Estimates, from a fitted model

# ML-estimated melting temperature [kelvins]; ML-estimated Young's modulus E [GPa]
GeIn3ClO6 = 1769, 110
CdTeTiO6 = 1499, 150
YbC = 1891, 110
Pb0.73Sr0.27F2 = 1159, 67
YAg2Ge9 = 868, 100
TmScO3 = 2396, 230
CsHf = 863, 15
TiBi (Fm-3m) = 1411, 100
Sc2Ga17 (R-3m) = 702, 90
Ta3Fe = 2172, 260
NdSc7Se9S3 = 1686, 90
MgGa4S7 = 1324, 62
Ca3RbMgCl3Br6 = 902, 26
AsPbSe3 = 806, 37
NCl3 = 192, 11
LaB2 (Fm-3m) = 2185, 230
Cd3Te3Mo5S22 = 898, 32
CoN2 = 1254, 350
Sr2Eu = 1016, 15
Cs3CeBr6 = 984, 16
Br3N = 249, 13
CaRh6 = 1903, 250
Ca0.82Sr0.18F2 = 1526, 100
GdGaS3 = 1451, 76